Estimates, from a fitted model

Product: TbSiO (P63mc)
ML-estimated lattice constant c: 14.5 Å